Estimated by a model fitted to DFT

A complex of a magnesium atom occupying an aluminum site and silicon on the nitrogen site in w-AlN was studied in ML-predicted HSE06, where its binding energy with pair and constituents neutral equals 2.23 eV.

The N_O substitutional defect and the O monovacancy on neighbouring sites in o-HfO2 (Pca21) was studied in ML-estimated HSE06 (remark: shallow levels aren't counted), where its ε(0/-1) − E_V equals 4.17 eV.

The B_Ge-H_i complex in quartz-type GeO2 was studied in estimated HSE06 (remark: shallow levels aren't counted), where its location of ε(+1/0) above the valence band edge equals 0.57 eV.

Within estimated HSE06, K at an interstitial site next to Cl at a site normally held by C in 3C-SiC is found to have a Fermi-level-dependent binding energy at the valence band's top of -1.37 eV.

Hf on Ga's site next to Ti on Ga's site in wurtzite GaN (P63mc) was studied in ML-estimated HSE06, where its binding energy for Hf_Ga(+1) + Ti_Ga(0) → Hf_Ga–Ti_Ga(+1) equals 0.18 eV.

Within ML-estimated HSE06, Al substituting for Sn paired with substitutional C on the Sn sublattice in rutile SnO2 is found to have a binding energy of the pair in charge state +2 of 0.95 eV.

Within estimated HSE06, Br on As's site next to In on B's site in zinc-blende BAs (remark: shallow levels aren't counted) is found to have a +1/0 charge-state transition energy above the VBM of 1.2 eV.

Within estimated HSE06, the 1NN complex of P substituting for Si with one Re atom in place of a host Si atom in beta-Si3N4 is found to have a binding energy of the complex formed via P_Si(+1) + Re_Si(+1) → P_Si–Re_Si(+2) of -0.41 eV.

Within surrogate HSE06, one N atom in place of a host O atom and an interstitial Co atom on neighbouring sites in MgO (Fm-3m) is found to have a binding energy of the complex formed via N_O(-1) + Co_i(+2) → N_O–Co_i(+1) of 1.88 eV.

Within estimated HSE06, a single Ti atom replacing Y and substitutional P on the Y site side by side in cubic Y2O3 (Ia-3) (remark: shallow levels aren't counted) is found to have a -2/-3 level, VBM-referenced of 5.17 eV.

Within ML-predicted HSE06, Al on Zr's site next to P on Zr's site in baddeleyite (ZrO2) is found to have a binding energy, neutral complex from neutral partners of 4.18 eV.

An interstitial H atom next to an interstitial vanadium atom in ZnO was studied in surrogate DFT-HSE06, where its pair binding energy (positive means attraction) for EF = Ev + Eg/2 equals -0.79 eV.